Machine-learning estimates, not calculations

alpha-quartz silicon(IV) oxide, oxygen monovacancy paired with a hydrogen interstitial defect by ML-HSE06 (remark: shallow levels aren't counted) -> (+/0) thermodynamic transition level above the valence band edge 5.48 eV
zinc-blende boron monoarsenide, interstitial antimony diffusion, q = +1 by estimated r²SCAN -> migration barrier 1.72 eV